Estimates, from a fitted model

For each compound: ML-estimated thermal conductivity k [W/(m K)]; ML-estimated Debye temperature [K]
LiPrMo10As10 3.47 360
K2Ge2Pd 1.35 200
K4MnSe3 1.60 180
CsAgI2 0.262 99
RbY(MoO4)2 2.61 290
MnNiO2 [#166] 9.7 530
Cu3NbS3.39Se0.61 2.83 290
Ca2Ta2Al2PbO12 1.57 440
Ga2Os 7.7 410
BaCu2GeTe4 [#23] 1.02 190
GdZn0.97Ga0.03 13.0 230
Ag3Eu2Br9 0.58 130
Sn0.9Ca0.1Se 0.73 200
CsSn2.25Mg0.75 0.92 150
Cu3NbS3.58Se0.42 2.92 290
CrSiSe3 1.96 260
NaY(SeO4)2 2.82 390
NaLi2Se3F 1.08 230
Al1.4Fe0.6O3 9.3 790
ZrPtP 7.0 310
CuCr0.63Sn1.37S4 1.09 290
KCr3S5 2.44 350
Dy3VO7 1.39 420
ScNO3 3.60 420
Sc2TlHo3W2O14 1.41 380
Sb3Os 6.0 270
NdGa0.25Al0.75O3 4.30 550
Y4Zr2Nb2CrO18 2.05 470
Mg0.86Ca0.14O 9.8 840
KBiSeO [#129] 0.92 190
Zr1.12Ir0.9016Te0.0784Sb0.9 5.1 280
K0.97Cs0.03ErSe2 2.54 230